Surrogate-model predictions

1. monoclinic HfO2 in P21/c, nearest-neighbor pair of a Ni atom at an interstitial site and Al at a Hf site: estimated HSE06 association energy for Al_Hf(-1) + Ni_i(0) → Al_Hf–Ni_i(-1) 0.86 eV
2. C in Fd-3m, empty C lattice site next to one Pd atom in place of a host C atom: estimated HSE06 reaction energy gain for Pd_C(+1) + v_C(0) → Pd_C–v_C(+1) 8.77 eV
3. SiC in F-43m, vanadium migration by the vacancy mechanism, 3C, on Si's site, paired with a vacancy of Si, charge -2: surrogate DFT (r2SCAN) migration barrier 3.8 eV
4. zinc-blende GaAs, B on Ga's site next to Ge on Ga's site: ML-estimated HSE06 binding energy (positive if they attract) (between neutral defects) -0.03 eV
5. zinc-blende InP, Zn_In-In_i pair: ML-HSE06 binding energy (attraction positive) for Zn_In(-1) + In_i(+1) → Zn_In–In_i(0) 0.74 eV
6. HfSiO4 in I41/amd, single Ti atom replacing Si paired with substitutional Lu on the Hf site at nearest-neighbour distance: ML-estimated HSE06 stabilization energy of the pair in Lu_Hf(-1) + Ti_Si(0) → Lu_Hf–Ti_Si(-1) 0.07 eV
7. zinc-blende ZnSe, nearest-neighbor pair of interstitial oxygen and sulfur in place of one selenium atom: ML-estimated HSE06 binding energy (positive if they attract) (Fermi level at the conduction band's bottom) 0.28 eV
8. wurtzite GaN, one Al atom in place of a host Ga atom and Cu at a site normally held by Ga side by side: ML-HSE06 Fermi-level-dependent binding energy at the valence band's top 0.04 eV
9. hexagonal La2O3, 1NN complex of a single N interstitial with interstitial H: ML-HSE06 energy gain upon H_i(-1) + N_i(-1) → H_i–N_i(-2) 0.17 eV
10. ZnTe, F substituting Te and migrating via a Te vacancy with charge +3, zinc-blende: ML-predicted HSE06 migration barrier 1.41 eV
11. monoclinic ZrO2, Ag in place of one Zr atom paired with Ta at a Zr site: surrogate HSE06 energy released by the reaction Ag_Zr(+1) + Ta_Zr(+1) → Ag_Zr–Ta_Zr(+2) -0.02 eV
12. Si2N2O in Cmc21, Sc_Si-V_N pair: ML-HSE06 binding energy associated with Sc_Si(-1) + v_N(+1) → Sc_Si–v_N(0) 2.21 eV
13. sapphire (Al2O3), interstitial H adjacent to Li at a site normally held by Al: ML-predicted HSE06 energy lowering upon pairing, Li_Al(-1) + H_i(+1) → Li_Al–H_i(0) 1.39 eV
14. MgO in Fm-3m, 1NN complex of the N-on-O substitution with S substituting for O: ML-estimated HSE06 (remark: shallow levels aren't counted) 0/-1 level, VBM-referenced 2.74 eV
15. HfZrO4 in Pc, Ti on Hf's site next to W on Hf's site, an ordered alloy: surrogate HSE06 energy lowering upon pairing, Ti_Hf(0) + W_Hf(0) → Ti_Hf–W_Hf(0) 0.11 eV
16. tetragonal SrTiO3 in I4/mcm, indium at a strontium site beside aluminum replacing a titanium atom: ML-HSE06 binding energy for Al_Ti(+1) + In_Sr(+1) → Al_Ti–In_Sr(+2) 0.13 eV
17. BAs in F-43m, Lu on B moving with a neighbouring V_B in charge state -1, zinc-blende: surrogate r2SCAN migration barrier 3.8 eV
18. crystalline InGaZnO4, with Ga and Zn ordered in rows, Nb on the Zn sublattice as a nearest neighbour of a single Ga atom replacing Zn: ML-predicted HSE06 binding energy (positive if they attract) (Ga_Zn(+1) + Nb_Zn(+3) → Ga_Zn–Nb_Zn(+4)) -0.91 eV
19. zinc-blende CdTe in F-43m, one P atom in place of a host Cd atom with Be substituting for Cd as its nearest neighbour: ML-HSE06 binding energy when E_F lies at the valence band's top 0.14 eV
20. w-AlN, O on N's site next to O on N's site: surrogate HSE06 fixed-charge binding energy (q = +2) -0.59 eV
21. Cu2O in Pn-3m, Sr_Cu substitution next to a H interstitial: ML-estimated HSE06 binding energy at E_F = the conduction band's bottom 0.72 eV
22. wurtzite ZnO, As substituting for O paired with an extra, interstitial H atom: estimated HSE06 defect-pair binding energy for As_O(0) + H_i(+1) → As_O–H_i(+1) 0.38 eV
23. rhombohedral LaAlO3, Sc on Al's site next to interstitial Na: ML-estimated HSE06 (remark: shallow levels aren't counted) position of the +2/+1 level above the VBM 0.1 eV
24. diamond cubic Si in Fd-3m, Co_i defect paired with the V_Si defect at nearest-neighbour distance: ML-estimated HSE06 (remark: shallow levels aren't counted) thermodynamic charge transition level (+1/0) from the valence band 0.13 eV